Formula	Space group	Theory	Phonon-limited resistivity at 300 K [μΩ cm]
Ba3Al2Rh2	Immm, #71	ML-r²SCAN	72
MoRu3P2	Pmn2_1, #31	ML-r²SCAN	85